ML-HSE06 + spin-orbit coupling predicts that the Ga0.5In0.5As/In0.4375Al0.5625As0.875Sb0.125 heterojunction grown on GaAs(001) (remark: this method failed a lab check) has a conduction band lineup (In0.4375Al0.5625As0.875Sb0.125 measured from In0.5Ga0.5As) of 0.5 eV.

ML-HSE06 + spin-orbit coupling predicts that the Zn0.8125Mg0.1875O/Al0.875In0.125N heterojunction grown on AlN(0001) (remark: this method failed a lab check) has a conduction band lineup (In0.125Al0.875N measured from Mg0.1875Zn0.8125O) of 0.7 eV.

ML-HSE06 + spin-orbit coupling predicts that In0.5Al0.125Ga0.375As0.6875P0.3125/In0.5625Al0.4375As0.6875P0.3125 on InAs0.625P0.375(001) (remark: this method failed a lab check) has a conduction band lineup (In0.5625Al0.4375As0.6875P0.3125 measured from In0.5Al0.125Ga0.375As0.6875P0.3125) of 0.3 eV.

ML-HSE06 + spin-orbit coupling gives the InSb0.0625As0.9375/In0.5Al0.5As0.6875Sb0.3125 heterojunction grown on InP(110) (remark: this method failed a lab check) a conduction band lineup (In0.5Al0.5As0.6875Sb0.3125 measured from InAs0.9375Sb0.0625) of 0.8 eV.